Throughout this document, values are a machine-learned model's estimates of what the named functional would produce, not calculations or measurements. Some random noise has been added.

Our ML-predicted HSE estimate of the binding energy Eb (neutral defects, energy released on pairing) for Zn(La)–V(La) in rhombohedral lanthanum aluminium oxide is -0.9 eV.
Estimated binding energy (isolated defects minus complex) for neutral defects for substitutional hydrogen on the oxygen site paired with substitutional hydrogen on the oxygen site in zircon (ZrSiO<sub>4</sub>) (ML-predicted HSE): about -0.4 eV.
For the pair binding energy (neutral defects, isolated defects minus complex) of Na on Ge's site next to Ta on Ge's site in alpha-quartz GeO2 (P3121), ML-predicted HSE yields 3.8 eV.
The entry for a Na–Hf defect pair (Na_i–Hf_C) in cubic diamond (carbon) records the ML-predicted HSE Eb (energy released on pairing) for neutral defects as 2.5 eV.
The ML-predicted HSE prediction for the binding energy for neutral pair from neutral constituents (energy released on pairing) of a substitutional Ge impurity at the Ga site neighboring a vacant P site in GaP is about 1.09 eV.
